# Machine-learning estimates (not first-principles results)

We ran ML-r2SCAN on PdAs2 on H-terminated diamond(111) and found that its interface energy is 0.03 J/m².
We ran ML-r2SCAN on InBi on CdSe(0001) and found that its interface energy is 0.09 J/m².
When Ba in contact with β-Ga2O3 (100) is calculated with ML-r2SCAN, the interface energy is -4.15 J/m².
We ran ML-r2SCAN on WRh3 on InGaP2(001) and found that its interface energy is 0.13 J/m².
When Pd in contact with Ga2AsP (110) is calculated with ML-r2SCAN, the interface energy is -1.75 J/m².
When TiNi3 in contact with Si (100), with Mg segregated at the interface is calculated with ML-r2SCAN, the interface energy is 0.49 J/m².
We ran ML-r2SCAN on La3Sn7 in contact with GaN (0001) and found that its interface energy is 0.96 J/m².
When Nb3Ga2 in contact with 3C-SiC (100) is calculated with ML-r2SCAN, the interface energy is 2.24 J/m².
When Ca5Sb3 on AlN(000-1) is calculated with ML-r2SCAN, the interface energy is 1.70 J/m².
We ran ML-r2SCAN on YCu2 in contact with InGaAs2 (110) and found that its interface energy is -0.85 J/m².
When PdSb in contact with GaAs (100) is calculated with ML-r2SCAN, the interface energy is 0.80 J/m².
When PdBi2 in contact with GaAs (110) is calculated with ML-r2SCAN, the interface energy is 0.73 J/m².
We ran ML-r2SCAN on TiCu2Al on ZnO(10-10) and found that its interface energy is -0.83 J/m².
When YGa2 in contact with InAlP2 (110) is calculated with ML-r2SCAN, the interface energy is 0.11 J/m².
When W in contact with AlN (000-1) is calculated with ML-r2SCAN, the interface energy is 3.38 J/m².
We ran ML-r2SCAN on Re in contact with AlGaN2 (0001) and found that its interface energy is 2.23 J/m².
When ScB12 in contact with 4H-SiC (0001) is calculated with ML-r2SCAN, the interface energy is 1.36 J/m².
We ran ML-r2SCAN on AuSn on Si(110), with segregated As and found that its interface energy is 0.63 J/m².
When VB on Si(001) is calculated with ML-r2SCAN, the interface energy is 2.11 J/m².
We ran ML-r2SCAN on SrSi in contact with AlGaN2 (10-10) and found that its interface energy is 0.97 J/m².
When YRh2 on Ga2AsSb(110) is calculated with ML-r2SCAN, the interface energy is 0.10 J/m².
We ran ML-r2SCAN on AuZn in contact with AlGaSb2 (001) and found that its interface energy is 0.45 J/m².
We ran ML-r2SCAN on Hf2Au in contact with Cd2SeTe (001) and found that its interface energy is 0.11 J/m².
We ran ML-r2SCAN on Pt3Zn on BAs(110) and found that its interface energy is 0.74 J/m².